Approximate values from a learned model for possibly hypothetical materials (not calculations):

When LuInO3 (R-3, no. 148) is calculated with ML-r²SCAN, the ε∞ (r2SCAN) is 4.11.

When MnZnTl2F6 (Fm-3m, no. 225) is calculated with ML-HSE, the ε_inf is 3.07.

When Ga5In3As8 (P-4) is calculated with ML-HSEsol, the ε_inf is 11.3.

When NiLa3SiS7 (Cmm2, no. 35) is calculated with ML-r2SCAN and r2SCAN+rVV10, the ε_inf is 6.68.

We ran ML-HSE on Mg2In3ScSe8 (R-3m) and found that its ε_inf is 6.72.

We ran ML-r2SCAN and r2SCAN+rVV10 on ZnSb2F8 (C2/m, no. 12) and found that its ε_inf is 2.80.

We ran ML-r²SCAN on Mg2K2Si3O9 (P21/c, no. 14) and found that its ε_inf is 2.37.

We ran ML-HSE on CsGaHfF6 (C2) and found that its ε_inf is 2.18.

We ran ML-r²SCAN on FrBrO3 (R-3m, no. 166) and found that its ε_inf is 2.76.

When MgHfSe3 (Cmc21) is calculated with ML-HSE, the ε_inf is 6.99.

When Lu6Ge4O17 (P2/c, no. 13) is calculated with ML-HSE, the ε_inf is 3.25.

When CuPr2BaO5 (Pmmn, no. 59) is calculated with ML-r²SCAN, the ε_inf is 4.94.

When LaLiO2 (R-3, no. 148) is calculated with ML-r²SCAN, the ε∞ (r2SCAN) is 3.80.

We ran ML-r²SCAN on VCr2AlO6 (R3, no. 146) and found that its ε∞ (r2SCAN) is 5.48.

We ran ML-r2SCAN and r2SCAN+rVV10 on C9H5BrO2 (P21) and found that its ε_inf is 3.27.

We ran ML-GGA-PBEsol on Mg2BiO3F (Pnma, no. 62) and found that its ε_inf is 4.22.

When SiH26C32NO2 (P-1, no. 2) is calculated with ML-r²SCAN, the ε_inf is 3.50.

We ran ML-r2SCANh on Al9CaGeAs7O34 (R3, no. 146) and found that its ε_inf is 3.16.

We ran ML-r²SCAN on ZrLi4F8 (Pnma, no. 62) and found that its ε∞ (r2SCAN) is 2.21.

When Li2N6H4Te8Se2·2H2O (P-1, no. 2) is calculated with ML-HSE, the ε_inf is 7.52.

We ran ML-r2SCAN and r2SCAN+rVV10 on Ga5GeSb3Te (P1) and found that its ε_inf is 14.7.

When MgMnF5 (C2/c) is calculated with ML-r2SCAN+U and HSE06, the ε_inf is 2.21.

We ran ML-HSE06, on the structure from r2SCAN on MnTlAlS4 (I-4) and found that its ε_inf is 5.41.

When LaFeSO6 (P-31c) is calculated with ML-r2SCAN+U and HSE06, the ε_inf is 3.87.

When Mo3MgY2Se6 (C2/m, no. 12) is calculated with ML-r2SCAN and r2SCAN+rVV10, the ε_inf is 11.6.

When IrAs3O9 (P-1, no. 2) is calculated with ML-HSE, the ε_inf is 3.37.

When Tl2BiScTe4 (P2/m) is calculated with ML-r2SCAN+rVV10 and HSE06, the ε_inf is 14.9.

When Sr2CsSiTe4F (Cm, no. 8) is calculated with ML-r²SCAN, the ε∞ (r2SCAN) is 4.88.

When OsRb3H7 (P42/mnm, no. 136) is calculated with ML-r²SCAN, the ε_inf is 2.97.

We ran ML-r²SCAN on LiNbTcBi (F-43m) and found that its ε_inf is 27.7.

We ran ML-r²SCAN on Ga13In14As2P27 (Pna21, no. 33) and found that its ε∞ (r2SCAN) is 10.0.

When Ca6Sb2As4O15 (P-1, no. 2) is calculated with ML-r²SCAN, the ε_inf is 3.60.